These calculated values have been blurred a little, so none is exact

alpha-quartz SiO2 (P3221), C on Si's site next to a vacancy of Si by approximate hybrid DFT (HSE06) (remark: C_Si–v_Si(0) may not be converged; C_Si–v_Si can rearrange into a lower defect) -> binding energy (positive if they attract) (C_Si(0) + v_Si(0) → C_Si–v_Si(0)) 0.47 eV